| formula | theory | remark | formation energy per atom [eV/atom] |
|---|---|---|---|
| silicon boron phosphorus oxynitride glass (Si0.61B0.2P0.19O0.632N0.909) | ML-r²SCAN+rVV10 | a learned potential made the glass | -1.6 |
| non-crystalline Nb0.94C0.06 (mass density 2.161 g cm⁻³) | ML-r²SCAN+rVV10 | a learned potential made the glass | 0.2 |
| non-crystalline Co0.83B0.12W0.05 | ML-r2SCAN | a learned potential made the glass | 0.1 |
| Ge0.36Sb0.35Se0.29 glass | ML-r²SCAN+rVV10 | a learned potential made the glass | 0.0 |
| C-Si glass (43 at.% Si, balance C, mass density 2.184 g cm⁻³) | ML-r²SCAN+rVV10 | a learned potential made the glass | 0.4 |
| Ge0.54Te0.29Se0.17 glass | ML-r²SCAN+rVV10 | a learned potential made the glass | 0.0 |
| silicon magnesium oxynitride glass (Si0.97Mg0.03O1.532N0.292) | ML-r²SCAN+rVV10 | a learned potential made the glass | -2.6 |
| amorphous Ga60Mg40 oxynitride with 46% N | ML-r²SCAN+rVV10 | a learned potential made the glass | -1.6 |
| amorphous Si66Sr19Mg15 oxide | ML-r²SCAN+rVV10 | a learned potential made the glass | -3.1 |
| Ge0.42Se0.41Te0.17 glass | ML-r²SCAN+rVV10 | a learned potential made the glass | -0.1 |
| Te0.57Zr0.3Se0.13 glass | ML-r²SCAN+rVV10 | a learned potential made the glass | -0.7 |
| amorphous Nb48Ni44Te8 at 2.719 g/cm³ | ML-r²SCAN+rVV10 | a learned potential made the glass | 0.1 |
| Al0.69Y0.17Hf0.14O1.57 glass | ML-r²SCAN+rVV10 | a learned potential made the glass | -3.4 |
| Ti0.7Mg0.2Al0.1O1.75 glass | ML-r²SCAN+rVV10 | a learned potential made the glass | -3.3 |
| non-crystalline Fe0.84Ta0.06Co0.06C0.04 | ML-r2SCAN | a learned potential made the glass | 0.1 |
| amorphous Co72P15Si13 | ML-r2SCAN | a learned potential made the glass | -0.2 |